Machine-learning estimates, not calculations

* Fd-3m YPt2(110) on R-3m RbPrSe2(10-14): ML-predicted r2SCAN+rVV10 (remark: this method failed a lab check: work of separation) interface separation energy 1.19 J/m²
* monoclinic Ta6S(100)/cubic SnF3(110) interface: ML-predicted r2SCAN+rVV10 (remark: this method failed a lab check: work of separation) interface separation energy 2.24 J/m²
* hexagonal TaSi2(0001)/trigonal Ge2Sb2Te5(0001) interface: ML-predicted r2SCAN+rVV10 (remark: this method failed a lab check: work of separation) interface separation energy 1.02 J/m²
* orthorhombic LaCrO3(001)/cubic CaF2(110) interface: ML-predicted r2SCAN+rVV10 interface separation energy 1.13 J/m²
* cubic IrAs3(100)/triclinic Nb2Se9(001) interface: ML-predicted r2SCAN+rVV10 interface separation energy 1.07 J/m²
* cubic LuS(100)/orthorhombic YFeO3(001) interface: ML-predicted r2SCAN+rVV10 (remark: this method failed a lab check: work of separation) interface separation energy 2.76 J/m²
* P6/mmm LaCu2(0001) on Cmcm TiSi2(021): ML-predicted r2SCAN+rVV10 interface separation energy 2.97 J/m²
* tetragonal Ba2HfS4(001)/rhombohedral NaHoS2(10-14) interface: ML-predicted r2SCAN+rVV10 interface separation energy 0.52 J/m²
* cubic Ta(110)/tetragonal MnGa(001) interface: ML-predicted r2SCAN+rVV10 interface separation energy 4.72 J/m²
* cubic PtSn2(110)/cubic HoS(100) interface: ML-predicted r2SCAN+rVV10 interface separation energy 1.31 J/m²
* P63/mmc Ti(0001) on Pm-3m TbZn(100): ML-predicted r2SCAN+rVV10 interface separation energy 3.43 J/m²
* cubic ZnTe(111)A/cubic SnTe(111) interface: ML-predicted r2SCAN+rVV10 interface separation energy 0.49 J/m²
* Fm-3m NbN(100) on Fm-3m PtSn2(111): ML-predicted r2SCAN+rVV10 interface separation energy 1.22 J/m²
* tetragonal Hf2Ge(112)/orthorhombic BaSiO3(001) interface: ML-predicted r2SCAN+rVV10 (remark: this method failed a lab check: work of separation) interface separation energy 1.7 J/m²
* cubic ZrW2(100)/cubic Nb3Ge(100) interface: ML-predicted r2SCAN+rVV10 interface separation energy 5.85 J/m²
* Fd-3m HfW2(110) on P2/c InTaO4(010): ML-predicted r2SCAN+rVV10 (remark: this method failed a lab check: work of separation) interface separation energy 2.77 J/m²
* orthorhombic Cu2SnTe3(010)/tetragonal BaSe3(100) interface: ML-predicted r2SCAN+rVV10 (remark: this method failed a lab check: work of separation) interface separation energy 0.34 J/m²
* cubic HoRh(110)/cubic TlCl(110) interface: ML-predicted r2SCAN+rVV10 (remark: this method failed a lab check: work of separation) interface separation energy 1.17 J/m²
* tetragonal SrGa4(101)/orthorhombic ScAlO3(001) interface: ML-predicted r2SCAN+rVV10 (remark: this method failed a lab check: work of separation) interface separation energy 0.88 J/m²
* Nb(110) on ZrSi2(001) (C49 structure): ML-predicted r2SCAN+rVV10 (remark: this method has passed no lab check, and failed one on pairs that react) work of interfacial separation per unit area 3.58 J/m²
* cubic ErMg(111)/monoclinic SrAl4O7(100) interface: ML-predicted r2SCAN+rVV10 (remark: this method failed a lab check: work of separation) interface separation energy 1.77 J/m²
* orthorhombic ZrPtGe(001)/cubic AlP(111)B interface: ML-predicted r2SCAN+rVV10 (remark: this method failed a lab check: work of separation) interface separation energy 2.48 J/m²
* Pm-3n V3Sn(100) on Fm-3m K2PtCl6(100): ML-predicted r2SCAN+rVV10 (remark: this method failed a lab check: work of separation) interface separation energy 1.76 J/m²
* TiAl(101)–GaPO4(01−12) (berlinite structure) interface: ML-predicted r2SCAN+rVV10 (remark: this method failed a lab check: a work of adhesion's change between two substrates) work of interfacial separation per unit area 1.95 J/m²